compound  space group  method  interband ε2 (5 eV)
WNi2Sc  P4/mmm  ML-DFT (r2SCAN)  11.3
V8Al4Ge3As  I41/amd  ML-DFT (r2SCAN)  12.6
Ca2Sc3Fe13Si6B6  P1  ML-DFT (r2SCAN)  9.0
CdCr4Se8  F-43m  ML-DFT (r2SCAN)  7.02
SnPd2TiGe2  Pmc21  ML-DFT (r2SCAN)  9.4
Ca2Zr3InSi4NiAg3  Pmn21  ML-DFT (r2SCAN)  8.30
Mg4ZnAu3  P4/mmm  ML-DFT (r2SCAN)  2.30
MgTi5In2  Amm2  ML-DFT (r2SCAN)  7.65
Hf2AuSi2  P4/mbm  ML-DFT (r2SCAN)  11.0
Th3Zn2Cu4Sn6  I4/mmm  ML-DFT (r2SCAN)  8.6
CoRh4Ir5  P4/mmm  ML-DFT (r2SCAN)  5.06
AuSnSe3  C2/m  ML-r²SCAN+rVV10  8.46
ZrSnS2  P63/mmc  ML-DFT (r2SCAN)  8.7
PbNb3S6  P63/mcm  ML-DFT (r2SCAN)  11.9
LaMnAuB2  I-4m2  ML-DFT (r2SCAN)  8.01
Nb5Al3B  P63/mcm  ML-DFT (r2SCAN)  10.8
ZnGa7Al4  P-1  ML-DFT (r2SCAN)  1.03
SrCa2MnZn6B2  R-3m  ML-DFT (r2SCAN)  5.08
LaAl2Mg2  P4/nmm  ML-DFT (r2SCAN)  5.24
AcMgAgGa2  Imm2  ML-DFT (r2SCAN)  6.13
La2MgIn2  C2/m  ML-DFT (r2SCAN)  7.28
Y9In15Ni2Pt  P4mm  ML-DFT (r2SCAN)  7.06
Mg10BiPd10Au3  Cm  ML-DFT (r2SCAN)  4.85
Y6SnGe2Se3  C2  ML-DFT (r2SCAN)  7.77